Estimates for ideal, clean interfaces

surrogate r2SCAN+rVV10 run on P6/mmm NbAu2(10-10) on Fd-3m C(110) (remark: this method failed a lab check: work of separation) finished: work of separation = 5.11 J/m²
surrogate r2SCAN+rVV10 run on orthorhombic Cr₃C₂ (101) on cubic YPt₃ (100) finished: work of separation = 4.28 J/m²
surrogate r2SCAN+rVV10 run on Pm-3m YB6(111) on Fm-3m K2SiF6(111) (remark: this method failed a lab check: work of separation) finished: work of separation = 0.41 J/m²
surrogate r2SCAN+rVV10 run on film of Ta (110) on KBr (001) (remark: this method failed a lab check: a work of adhesion's change between two substrates) finished: work of separation = 0.48 J/m²
surrogate r2SCAN+rVV10 run on chalcopyrite CuBS₂ (101) on cubic C (111) finished: work of separation = 2.48 J/m²
surrogate r2SCAN+rVV10 run on Fm-3m Rh(110) on Pm-3m K3AuO(110) (remark: this method failed a lab check: work of separation) finished: work of separation = 1.47 J/m²
surrogate r2SCAN+rVV10 run on TaN (10-10) [P-62m] on tetragonal AgAlSe₂ (103) (remark: this method failed a lab check: work of separation) finished: work of separation = 2.2 J/m²
surrogate r2SCAN+rVV10 run on cubic FeS₂ (100) on rock-salt TbN (100) finished: work of separation = 1.11 J/m²
surrogate r2SCAN+rVV10 run on orthorhombic TiSi (001) on fluorite-type NiSi₂ (111) finished: work of separation = 2.78 J/m²
surrogate r2SCAN+rVV10 run on Cmcm ZrSi(001) on I41/a SrMoO4(112) (remark: this method failed a lab check: work of separation) finished: work of separation = 1.1 J/m²
surrogate r2SCAN+rVV10 run on P63/mmc La(0001) on Im-3m Cr(110) finished: work of separation = 2.76 J/m²
surrogate r2SCAN+rVV10 run on orthorhombic Co₂Si (101) on rhombohedral Ge₄As₂Te₇ (0001) (remark: this method failed a lab check: work of separation) finished: work of separation = 1.83 J/m²
surrogate r2SCAN+rVV10 run on anti-Ruddlesden-Popper Ca₄P₂O (001) on PbFCl-type BaHCl (001) finished: work of separation = 0.74 J/m²
surrogate r2SCAN+rVV10 run on tetragonal NbP (101) on cubic FeNi₃ (110) finished: work of separation = 3.96 J/m²
surrogate r2SCAN+rVV10 run on tetragonal MnAl (001) on cubic Cu₃NbS₄ (100) (remark: this method failed a lab check: work of separation) finished: work of separation = 1.62 J/m²
surrogate r2SCAN+rVV10 run on film of Nb (110) on Sr-terminated SrZrO₃ (101) (remark: this method failed a lab check: a work of adhesion's change between two substrates) finished: work of separation = 1.22 J/m²
surrogate r2SCAN+rVV10 run on P6/mmm SrPd5(0001) on Cmce KO(111) (remark: this method failed a lab check: work of separation) finished: work of separation = 0.65 J/m²
surrogate r2SCAN+rVV10 run on orthorhombic Nb₂C (100) on tetragonal PtS (112) (remark: this method failed a lab check: work of separation) finished: work of separation = 3.51 J/m²
surrogate r2SCAN+rVV10 run on cubic CoAl (110) on α-Ti₃SiC₂ (0001) finished: work of separation = 4.67 J/m²
surrogate r2SCAN+rVV10 run on pyrochlore Bi₂Ru₂O₇ (111) on tetragonal FeNi (100) finished: work of separation = 3.08 J/m²
surrogate r2SCAN+rVV10 run on R3m ZrCl2(0001) on P21/c SrBiO3(011) finished: work of separation = 0.2 J/m²
surrogate r2SCAN+rVV10 run on tetragonal WSi₂ (110) on tetragonal YSi₂ (103) finished: work of separation = 2.41 J/m²
surrogate r2SCAN+rVV10 run on cubic ThN (100) on hexagonal LaSeF (10-10) (remark: this method failed a lab check: work of separation) finished: work of separation = 0.95 J/m²
surrogate r2SCAN+rVV10 run on P4/mmm CuAu(001) on I-43d Y2C3(100) finished: work of separation = 2.59 J/m²
surrogate r2SCAN+rVV10 run on C49 ZrSi₂ (021) on β-ThCl₄ (100) (remark: this method failed a lab check: work of separation) finished: work of separation = 0.32 J/m²
surrogate r2SCAN+rVV10 run on film of TiN (001) on tetragonal zirconia-type HfO₂ (001) (remark: this method failed a lab check: a work of adhesion's change between two substrates) finished: work of separation = 1.02 J/m²
surrogate r2SCAN+rVV10 run on Fm-3m Pd(100) on Pnnm CuSe2(001) finished: work of separation = 2.64 J/m²
surrogate r2SCAN+rVV10 run on cubic RuAl (111) on bcc Cr (100) finished: work of separation = 4.99 J/m²
surrogate r2SCAN+rVV10 run on F-43m ZnS(111)B on P-3m1 Tm2O2S(0001) finished: work of separation = 0.48 J/m²
surrogate r2SCAN+rVV10 run on cubic Fe (110) on orthorhombic Ti₆Ge₅ (010) finished: work of separation = 3.88 J/m²
surrogate r2SCAN+rVV10 run on hexagonal LaGa₂ (10-12) on cubic LaMg (110) finished: work of separation = 1.97 J/m²
surrogate r2SCAN+rVV10 run on rutile RuO₂ (101) on tetragonal Mo₂B (101) finished: work of separation = 3.92 J/m²